ML-r²SCAN gives RbCaH3 in P21/c a hole mass of 4.3 m_e.
ML-r²SCAN predicts that Ti3WO in Pm-3m has a plasma frequency of 4.49 eV.